ML estimates for materials that may not exist (not calculations).

| formula | space group | system | functional | remark | result |
|---|---|---|---|---|---|
| orthorhombic MoNIn(010) surface | No. 63 | - | ML-DFT (r2SCAN) | - | electron work function 3.95 eV |
| cubic Rb₂NbCl₆ | No. 225 | temperature: 300 | ML-r2SCAN+rVV10 | - | mean κ_lat at room temperature with no phonon–isotope scattering (r2SCAN phonon BTE) 0.62 W/m·K |
| monoclinic K₂NpI₆ | No. 12 | - | ML-r2SCAN+rVV10 | - | electron band mass 12.8 m_0 |
| monoclinic BaIF | No. 11 | - | ML-r2SCAN+rVV10 | - | electron band mass 0.60 m_0 |
| largely disordered NbMo on amorphous HfSiO4 with 4.5 O/nm² between them | - | - | ML-DFT (r2SCAN) | a learned potential made the glass | work per unit area to separate the interface without relaxation 1.76 J/m2 |
| rhombohedral Pb₂O₃ | No. 148 | absolute temperature 300 K | ML-r2SCAN+rVV10 | - | isotope-pure lattice thermal conductivity (LTC) 3.8 W/m·K |
| Mg2Al3VSe8 | R-3m | - | ML-DFT (r2SCAN) | - | m_h* 3.9 m_0 |
| monoclinic NaLi₂ErO₃ | No. 14 | - | ML-DFT (r2SCAN) | - | low-frequency dielectric constant 12.8 |
| tetragonal DyCuZnAl₂(101) surface | No. 107 | - | ML-DFT (r2SCAN) | - | DFT-r2SCAN H₂O adsorption energy -0.93 eV |
| tetragonal Tl₂AgAsCl₆ | No. 87 | - | ML-hybrid DFT (HSE06) | - | predicted energy band gap 2.44 eV |
| tetragonal In₂Hg | No. 139 | - | ML-DFT (r2SCAN) | - | formation energy 0.01 eV atom⁻¹ |
| monoclinic GaFe₆Ge₅(40-1) surface | No. 12 | - | ML-DFT (r2SCAN) | - | r²SCAN ΔE_ads(O) -0.31 eV |
| tetragonal Mn₂ThU₇N₁₆(110) surface | No. 99 | - | ML-DFT (r2SCAN) | - | electron work function 3.53 eV |
| orthorhombic HfTiRu(001) surface | No. 38 | - | ML-RPBE | - | energy of hydrogen adsorption with the revised Perdew–Burke–Ernzerhof (RPBE) functional -0.96 eV |
| tetragonal CeHg₂Bi | No. 123 | - | ML-DFT (r2SCAN) | - | predicted energy band gap 0.00 eV |
| a-S₀.₄₈Si₀.₃Te₀.₁₅Sb₀.₀₇ | - | - | ML-r2SCAN+D3 | a learned potential made the glass | energy of formation (E_form) -0.45 eV atom⁻¹ |
| cubic Ba₂PdScO₆ | No. 225 | - | ML-DFT (r2SCAN) | - | predicted energy band gap 0.00 eV |
| hexagonal Zr₄GaSnN₂ | No. 187 | - | ML-DFT (r2SCAN) | - | formation energy -1.25 eV atom⁻¹ |
| tetragonal Ni₈Si₂P | No. 88 | - | ML-DFT (r2SCAN) | - | shear modulus 68 GPa |
| a-Sn₀.₃₆Zn₀.₂₈Ge₀.₂₂In₀.₁₄O₁.₆₅ | - | - | ML-r2SCAN+rVV10 | a learned potential made the glass | mass per unit volume 5.95 g/cc |
| SnO₂ (100) covered by AgGaTe₂ (110) | - | - | ML-r2SCAN+rVV10 | this method failed a lab check | work of separation W_sep 0.69 J/m2 |
| 2L-NbCoTe₄ | - | - | ML-r2SCAN+rVV10 | this method failed a lab check | ideal work of separation 0.365 J/m2 |
| tetragonal Pd₃CuIn₂ | No. 123 | - | ML-DFT (r2SCAN) | - | plasma frequency 6.88 eV |
| Ba6AuAs2N | P21/c | (111) surface | ML-DFT (r2SCAN) | - | surface formation energy 0.40 J/m2 |